However they are worded, all statements below give machine-learned estimates of the named method's results, not calculations or measurements. Some random noise has been added.

The short answer is that the ML-estimated r2SCAN meta-GGA interface segregation energy (lowest-energy interface site minus semiconductor bulk site) for substitutional Bi on the Si site at the TiRh3/SiGe(110) interface (remark: an idealized interface) is -1.8 eV.
In the ML-estimated HSE06 hybrid DFT description of the ruthenium-magnesium pair (Ru_B–Mg_B) in zinc blende BN, the binding energy (positive if they attract) (between neutral defects) is 0.7 eV.
ML-estimated r2SCAN+rVV10 | the CuPd(110)/YVO4(100) boundary decorated with 11.2 atoms of O per square nanometre (remark: this method failed a lab check: a work of adhesion's change between two substrates) | impurity-modified work of separation | about 0.6 J m-2
The ML-estimated HSE06 hybrid DFT value of the binding energy for neutral defects (positive means attraction) for a complex of a substitutional Mn impurity at the Si site and a vacancy on the O sublattice in zircon-type ZrSiO4 is about 3.2 eV.
With exchange and correlation described by ML-estimated r2SCAN meta-GGA, the interface segregation energy (lowest-energy interface site minus semiconductor bulk site) for the Al_Si substitutional defect at the plane of contact between LaGa2 (relaxed from COD 8101139) and Si(001) (remark: an idealized interface) is -1.46 eV.
For a system consisting of Zr on a lattice site complexed with Co on a lattice site (Zr$_\text{Si}$–Co$_\text{Si}$) in diamond cubic elemental silicon (Fd$\bar{3}$m, cubic), the ML-estimated HSE06 hybrid DFT binding energy of the complex (> 0 is attractive) for neutral defects is about 1.72 eV.
Note that the ML-estimated r2SCAN meta-GGA interfacial dopant segregation energy for Bi at a site normally held by Ge in the interfacial region of Os/Ge(001) (remark: an idealized interface) is -1.0 eV.
With the ML-estimated r2SCAN+rVV10 functional, the work of separation (relaxed, with the impurity staying on whichever surface gives the lower energy) for a layer of Rh(001) on a substrate of ScPO4(100) with O at a dose of 7.9e14 cm^-2 sandwiched between them (remark: this method failed a lab check: a work of adhesion's change between two substrates) works out to 0.67 J m-2.
Entry for an O_{i}-P_{F} pair in cubic CaF2: ML-estimated HSE06 hybrid DFT binding energy of the complex (> 0 is attractive) for neutral defects = about 5.27 eV.
In this work, the relaxed work of separation (cost per unit area of detaching the film, with the impurity on the more favourable face) for the Pt(001)/HfSiO4(100) interface after the addition of B at an areal density of 13.6 nm^-2 (remark: this method failed a lab check: a work of adhesion's change between two substrates) at the ML-estimated r2SCAN+rVV10 level is 1.7 J m-2.
